compound & symmetry & case & method & remark & result \\
\hline
Sc₅Ga₅Ge₂O₁₉ & Cmc2₁ & - & ML-r2SCAN meta-GGA & - & hole eff. mass 6.5 m_0 \\
AgGaSiS₄ & I4̄ & Al at the Si position (Al_Si) & ML-r2SCAN with HSE06 band edges & further charges may be stable & trap level E_t − E_v (-1/0) 0.63 eV \\
zinc fluoride (ZnF₂) & Fm3̄m & (111) face, from the bulk band edges & ML-r2SCAN meta-GGA & - & ionization energy 9.01 eV \\
RbNdGeSbBrO₆ & Pna2₁ & Sb–Ge exchange defect, charge: 0 & ML-r2SCAN meta-GGA & - & swap energy ΔE_swap for two nearby atoms 2.01 eV \\
CsScO2 & P2221 & neutral Sc vacancy, Sc-rich & ML-r2SCAN meta-GGA & - & formation enthalpy 12.38 eV \\
InP(110)/PdCu interface & - & - & ML-r2SCAN meta-GGA & - & interfacial energy -0.12 J/m2 \\
lutetium copper oxide (LuCuO₃) & P2₁2₁2 & - & ML-r2SCAN+U & without LO-TO splitting & ω_max(Γ) 675 cm^-1 \\
VMn7O12 & Im-3 & - & ML-r2SCAN+U & - & bulk modulus B 197 GPa \\
intermetallic TiCr₂Ir₃ & C2/m & - & ML-r2SCAN meta-GGA & - & predicted energy gap 0.00 eV \\
C5H8Te2 & I4122 & - & ML-r2SCAN+rVV10 & - & E_form 0.00 eV/atom \\
C₁₈H₁₂ClAg₂N₄O₂ & Ama2 & - & ML-r2SCAN+rVV10 & - & predicted energy gap 0.93 eV \\
crystalline Ta3YN4 on amorphous HfO2 & - & - & ML-r2SCAN meta-GGA & a learned potential made the glass; this method failed a lab check & effective metal work function 3.72 eV \\
sodium barium uranium fluoride (Na₂BaUF₈) & P1 & - & ML-r2SCAN meta-GGA & - & E_form -3.74 eV/atom \\
melt-quenched amorphous B₀.₅₇H₀.₄₃ (ρ = 2.066 g/cm³) & - & - & ML-r2SCAN+rVV10 & a learned potential made the glass & formation energy E_f 0.12 eV/atom \\
melt-quenched amorphous Te₄₄Ge₃₇Se₁₉ & - & - & ML-r2SCAN with HSE06's shift & a learned potential made the glass; this method failed a lab check & predicted Tauc optical gap 0.62 eV \\
magnesium hafnium oxide (MgHfO₃) & R3c & (112̄0) face & ML-r2SCAN meta-GGA & - & DFT-r2SCAN OOH adsorption energy 3.41 eV \\